At the ML-r²SCAN level, a-Se$_{72}$Ge$_{18}$Sb$_{10}$ (remark: a learned potential made the glass) shows a static dielectric constant ε$_{0}$ of 10.7. At the ML-r²SCAN level, a-ZrO$_{2}$-TiO$_{2}$-HfO$_{2}$ (31 mol% TiO$_{2}$ and 18 mol% HfO$_{2}$, balance ZrO$_{2}$) (remark: a learned potential made the glass) shows a static dielectric constant ε$_{0}$ of 24.3. At the ML-r²SCAN level, a-ZrO$_{2}$-TiO$_{2}$-SrO (molar ratio 59:31:10) (remark: a learned potential made the glass) shows a static dielectric constant ε$_{0}$ of 23.3. At the ML-r²SCAN level, amorphous Al74Hf21Ta5 oxide (remark: a learned potential made the glass) shows a static dielectric constant ε$_{0}$ of 11.4.